non-crystalline Si19La9.2P5.8O66.1; ML-r²SCAN (remark: a learned potential made the glass); static dielectric constant 8.4
non-crystalline Ge16.7Hf9.4Bi8.7O65.2; ML-r²SCAN (remark: a learned potential made the glass); static dielectric constant 13.9